Estimated by a model fitted to DFT

When an extra H atom between lattice sites and a single Ge atom replacing C side by side in 3C-SiC is calculated with ML-estimated HSE06 (remark: shallow levels aren't counted), the +1/-1 level, VBM-referenced is 1.84 eV. We ran ML-predicted HSE06 on Be on Hf's site next to P on Hf's site in monoclinic HfO2 (P21/c) (remark: shallow levels aren't counted) and found that its -3/-5 charge-state transition energy above the VBM is 5.48 eV. When a complex of a K atom at an interstitial site and a Li_i interstitial in quartz (SiO2) (P3221) is calculated with estimated HSE06 (remark: shallow levels aren't counted), the location of ε(+2/0) above the valence band edge is 5.03 eV. When In on Zr's site next to N on O's site in monoclinic ZrO2 is calculated with surrogate HSE06 (remark: shallow levels aren't counted), the ε(+6/+4) referenced to the valence band edge is 0.33 eV. We ran estimated HSE06 on Mg on C's site next to interstitial K in C (Fd-3m) (remark: shallow levels aren't counted) and found that its thermodynamic +1/0 level above the valence band is 1.76 eV. When one Cr atom in an interstitial position as a nearest neighbour of an extra Fe atom between lattice sites in HfZrO4 (Pc) (an ordered alloy) is calculated with estimated HSE06 (remark: shallow levels aren't counted), the +6/+5 thermodynamic level (from VBM) is 1.42 eV. When interstitial O next to interstitial O in 2H-WSe2 (P63/mmc) is calculated with surrogate HSE06 (remark: shallow levels aren't counted), the transition level above valence band (0/-2) is 1.22 eV. We ran ML-HSE06 on Lu on Mg's site next to N on O's site in MgO (Fm-3m) (remark: shallow levels aren't counted) and found that its (+2/+1) level measured from the valence band maximum is 0.47 eV. We ran estimated HSE06 on a nearest-neighbor pair of a Be atom at an interstitial site and an Al atom occupying a La site in hexagonal La2O3 (remark: shallow levels aren't counted) and found that its thermodynamic +2/0 level above the valence band is 4.05 eV. We ran surrogate HSE06 on Al on Ga's site next to K on Ga's site in wurtzite GaN (remark: shallow levels aren't counted) and found that its +1/0 level, VBM-referenced is 0.39 eV. When Re on Zn's site next to Ti on Zn's site in crystalline InGaZnO4, with Ga and Zn ordered in rows is calculated with ML-predicted HSE06 (remark: shallow levels aren't counted), the thermodynamic +5/+4 level above the valence band is 1.23 eV. When the nearest-neighbour pair of Zn occupying one Ga site and As on the O sublattice in β-Ga2O3 is calculated with ML-estimated HSE06 (remark: shallow levels aren't counted), the +6/+4 thermodynamic level (from VBM) is 0.92 eV. When a nearest-neighbor pair of W replacing a Ga atom and Ga on the As site in zinc-blende GaAs is calculated with surrogate HSE06 (remark: shallow levels aren't counted), the transition level above valence band (0/-1) is 0.93 eV.